Predictions of a model fitted to DFT for possibly hypothetical materials (not first-principles results)

At the ML-r²SCAN level, the glaserite-type K₃NaMo₂O₈(112̄0) surface (P3̄m1, #164) (from the bulk band edges) shows an ionization energy of 7.18 eV.
According to ML-r2SCAN+rVV10, CsBiSnF₆ (P312, #149) has a hole effective mass of 8.4 mₑ.